Estimated by a model fitted to DFT

Within ML-estimated r2SCAN+rVV10, orthorhombic IrSi(010) on a hexagonal Pd2Si(0001) substrate is found to have a work of separation W_sep of 3.15 J/m2. cubic YMg(110) on an orthorhombic V2B3(010) substrate was studied in ML-estimated r2SCAN+rVV10, where its work of separation W_sep equals 3.2 J/m2. Within ML-estimated r2SCAN+rVV10, cubic Ir(100) on a trigonal La2O3(0001) substrate (remark: this method failed a lab check: work of separation) is found to have a work of separation W_sep of 1.7 J/m2. cubic BaF2(111) on an orthorhombic SrTa2O6(100) substrate was studied in ML-estimated r2SCAN+rVV10, where its work of separation W_sep equals 0.74 J/m2. Within ML-estimated r2SCAN+rVV10, orthorhombic YAlO3(110) on a cubic BN(111)A substrate is found to have a work of separation W_sep of 2.71 J/m2. cubic YAg(111) on a cubic MgS(100) substrate was studied in ML-estimated r2SCAN+rVV10 (remark: this method failed a lab check: work of separation), where its work of separation W_sep equals 0.97 J/m2. Within ML-estimated r2SCAN+rVV10, hexagonal Pt2Si3(10-10) on a tetragonal LaOF(001) substrate (remark: this method failed a lab check: work of separation) is found to have a work of separation W_sep of 1.04 J/m2. Within ML-estimated r2SCAN+rVV10, hexagonal RhTe(10-10) on an orthorhombic HfSi(001) substrate is found to have a work of separation W_sep of 1.87 J/m2. orthorhombic CrB(021) on a cubic TmAu(100) substrate was studied in ML-estimated r2SCAN+rVV10, where its work of separation W_sep equals 4.18 J/m2. Within ML-estimated r2SCAN+rVV10, P-3m1 MgBr2(0001) on Immm LiC(101) is found to have a work of separation W_sep of 0.21 J/m2. Within ML-estimated r2SCAN+rVV10, Ir(111) on CdF2(111) (fluorite structure) (remark: this method failed a lab check: a work of adhesion's change between two substrates) is found to have a work of separation W_sep of 0.8 J/m2. hexagonal Ti2AlN(0001) on a hexagonal Er(0001) substrate was studied in ML-estimated r2SCAN+rVV10, where its work of separation W_sep equals 3.31 J/m2. orthorhombic YGe(010) on a tetragonal CuAl2(110) substrate was studied in ML-estimated r2SCAN+rVV10, where its work of separation W_sep equals 2.2 J/m2. Within ML-estimated r2SCAN+rVV10, cubic MgAl2O4(110) on a cubic Co3O4(110) substrate is found to have a work of separation W_sep of 3.18 J/m2. F-43m AlAs(110) on Immm LiC(101) was studied in ML-estimated r2SCAN+rVV10, where its work of separation W_sep equals 0.33 J/m2. tetragonal SnO(001) on an orthorhombic ScAlN2(010) [wurtzite (10-10)] substrate was studied in ML-estimated r2SCAN+rVV10, where its work of separation W_sep equals 0.92 J/m2. tetragonal Sn(100) on a monoclinic TaON(11-1) substrate was studied in ML-estimated r2SCAN+rVV10 (remark: this method failed a lab check: work of separation), where its work of separation W_sep equals 0.66 J/m2. P4/nmm LaOF(100) on Pnnm RuSb2(010) was studied in ML-estimated r2SCAN+rVV10, where its work of separation W_sep equals 0.67 J/m2. Within ML-estimated r2SCAN+rVV10, P63/mmc Al5C3N(0001) on Fm-3m K2PtCl6(111) is found to have a work of separation W_sep of 0.61 J/m2. cubic YZn(110) on a cubic Y2C3(110) substrate was studied in ML-estimated r2SCAN+rVV10, where its work of separation W_sep equals 2.06 J/m2. Within ML-estimated r2SCAN+rVV10, cubic Cu(100) on a cubic Sc2O3(100) substrate (remark: this method failed a lab check: work of separation) is found to have a work of separation W_sep of 1.15 J/m2. hexagonal MgB2(10-11) on a cubic Mg3P2(110) substrate was studied in ML-estimated r2SCAN+rVV10 (remark: this method failed a lab check: work of separation), where its work of separation W_sep equals 1.63 J/m2. Within ML-estimated r2SCAN+rVV10, hexagonal Y5Si3(10-10) on a rhombohedral LiPb(01-12) substrate is found to have a work of separation W_sep of 1.76 J/m2. Within ML-estimated r2SCAN+rVV10, cubic Ag(110) on a tetragonal V3B2(100) substrate is found to have a work of separation W_sep of 2.82 J/m2. cubic K3AuO(100) on an orthorhombic BiGaO3(001) substrate was studied in ML-estimated r2SCAN+rVV10, where its work of separation W_sep equals 0.79 J/m2. Within ML-estimated r2SCAN+rVV10, tetragonal Sn(101) on a cubic YRh2(111) substrate is found to have a work of separation W_sep of 3.29 J/m2. Pnma SrHfO3(010) on F-43m AlAs(100) was studied in ML-estimated r2SCAN+rVV10, where its work of separation W_sep equals 1.89 J/m2. orthorhombic P(010) on a cubic LiZnN(100) substrate was studied in ML-estimated r2SCAN+rVV10, where its work of separation W_sep equals 0.71 J/m2. Within ML-estimated r2SCAN+rVV10, cubic Mo(110) on a monoclinic Pb2O3(10-1) substrate (remark: this method failed a lab check: work of separation) is found to have a work of separation W_sep of 4.02 J/m2. Within ML-estimated r2SCAN+rVV10, tetragonal MoB(001) on a cubic Cu3NbS4(100) substrate (remark: this method failed a lab check: work of separation) is found to have a work of separation W_sep of 1.09 J/m2. Within ML-estimated r2SCAN+rVV10, F-43m ZnSe(111)A on P-3m1 Sm2O2S(0001) is found to have a work of separation W_sep of 0.62 J/m2. Within ML-estimated r2SCAN+rVV10, Fm-3m Ba2MgWO6(111) on R-3m Ba3V2O8(0001) is found to have a work of separation W_sep of 1.66 J/m2.